Compound, Symmetry, System, Theory, Remark, Result
MgCr3S4, C2/c, magnesium vacancy, ML-r2SCAN with HSE06 band edges, further charges may be stable, transition level ε(-/0) measured from the VBM 0.40 eV
PbSn2O6, P4_2/mnm, -, ML-r²SCAN, -, r2SCAN-calculated ε_inf 4.93
Bi2AsS2, C2/m, "fluorine substitutional on sulfur, in the growth that favours it most", ML-r2SCAN+rVV10 with HSE06 band edges, further charges may be stable, E_form (E_F at midgap) 0.58 eV
Zr4NbPt3, P4/mmm, -, ML-r²SCAN, -, estimated band gap 0.00 eV
fcc In, -, dilute Ni dopant, ML-r²SCAN, -, enthalpy of dissolution of the solute from its elemental form 0.85 eV
amorphous As34Si10Sb56, -, -, ML-r2SCAN+rVV10, a learned potential made the glass, per-atom formation energy 0.11 eV per atom
Li2BiPSe4, I-4m2, -, ML-r²SCAN, without LO-TO splitting, top zone-centre optical mode 338 cm-1
MnPH4RuO8, C2/c, -, ML-r2SCAN+U, -, shear modulus μ 39.3 GPa